None of the values below was calculated or measured; each is a machine-learned estimate of what the named method would yield. Some random noise has been added.

Modelling the titanium interstitial held at a vacancy with two Sb on neighbouring lattice sites in Si with estimated DFT-HSE06, one finds that the trap binding energy (last interstitial only, all species neutral, positive if trapped) is 2.2 eV.
If you need the total cluster binding energy for a vacancy decorated with one Bi and two Te on adjacent substitutional sites in diamond-cubic Ge (Fd-3m) (remark: all defects neutral), estimated DFT-HSE06 gives 6.64 eV.
We report the estimated DFT-HSE06 trapping energy (energy released when the neutral cluster binds one more neutral interstitial) for one chromium atom in an interstitial position held at a cluster of three Al substituted next to a vacancy in Ge as 2.76 eV.
Estimated DFT-HSE06 puts the binding energy (positive if they attract) (between neutral defects) for the W$_\text{i}$–Cr$_\text{i}$ complex in diamond-cubic Ge at about 1.88 eV.
Note that the estimated DFT-HSE06 association energy (neutral pair from neutral constituents, energy cost of separating the pair) for the W-Y pair (W_i–Y_Ge) in zinc-blende Si0.5Ge0.5 (ordered alloy) is about 1.8 eV.
Our estimated DFT-HSE06 estimate of the total binding energy (neutral cluster relative to all its separate neutral parts, positive if bound) for the vacancy-dopant cluster ZnSi3V in diamond-cubic Ge (Fd3̄m, no. 227) is 1.1 eV.
For interstitial Mn next to interstitial Na in diamond cubic Si (Fd-3m), estimated DFT-HSE06 gives the E_bind for neutral pair from neutral constituents (positive if bound) as 0.69 eV.
For cadmium on the silicon site next to an interstitial ruthenium atom in zinc-blende Si$_{0.5}$Ge$_{0.5}$ (an ordered alloy), we find the estimated DFT-HSE06 pair binding energy for neutral defects (positive means attraction) to be 1.8 eV.
In this work, the complex binding energy for neutral defects (energy released on pairing) for a gold substitutional neighboring a fluorine substitutional in Si-I at the estimated DFT-HSE06 level is 2.3 eV.
Applied to the complex formed when an extra oxygen atom between lattice sites joins a vacancy with three Ge on neighbouring lattice sites in silicon (remark: all defects neutral), estimated DFT-HSE06 gives the incremental interstitial binding energy as about 2.1 eV.
The predicted binding energy (positive if they attract) (between neutral defects) for the Cu_{i}–Ru_{i} complex in diamond-cubic germanium, using estimated DFT-HSE06, is 0.9 eV.
The predicted total complex binding energy (summed formation energies of the neutral constituents minus that of the neutral cluster) for a vacancy decorated with one Mg and three As on adjacent substitutional sites in Si, using estimated DFT-HSE06, is 7.8 eV.
Estimated DFT-HSE06 capture energy (drop in energy on adding one neutral interstitial to the neutral cluster) for interstitial nitrogen added to a dopant-vacancy complex of composition C3V in diamond cubic Si (Fd-3m): about 2.11 eV.
According to estimated DFT-HSE06, the binding energy E$_{b}$ (neutral pair from neutral constituents, positive = bound) for the palladium–cobalt complex ($\mathrm{Pd_{Ge}}$–$\mathrm{Co_{i}}$) in Ge equals 1.23 eV.
For a cluster of two N and one Zn substituted next to a vacancy in diamond-cubic germanium (Fd-3m, cubic), we find the estimated DFT-HSE06 total binding energy (fully separated minus clustered, neutral charge states throughout) to be 4.3 eV.
Estimated DFT-HSE06 | the complex formed when the carbon interstitial joins a vacancy whose nearest neighbours include one Sb in Ge | interstitial detachment energy (cost of moving the added interstitial far from the cluster, all species neutral) | 3.59 eV
Evaluating the binding energy (positive if they attract) (between neutral defects) for a N interstitial paired with a Zr interstitial in germanium with estimated DFT-HSE06 gives 2.8 eV.
